RhScIn$_{2}$O$_{6}$ in R3 by ML-r2SCAN+U → bulk modulus 189 GPa
NiTi4C4 in I4/mmm by ML-r²SCAN → bulk modulus 232 GPa
HgCd$_{2}$SeS$_{2}$ in I$\bar{4}$m2 by ML-r2SCAN+rVV10 → bulk modulus 59 GPa
ordered Mg$_{0.5}$Zn$_{0.5}$Te in I$\bar{4}$2d by ML-r²SCAN → bulk modulus 42.6 GPa
Nb$_{3}$WSb$_{2}$C$_{2}$ in P3m1 by ML-r²SCAN → bulk modulus 184 GPa
Ba$_{2}$NbO$_{3}$N in P$\bar{1}$ by ML-r²SCAN → bulk modulus 81 GPa
MgZrSe$_{3}$ in R3c by ML-r2SCAN+rVV10 → bulk modulus 69 GPa
Ni$_{6}$Ga$_{2}$O$_{7}$ in Fm$\bar{3}$m by ML-r2SCAN+rVV10 → bulk modulus 198 GPa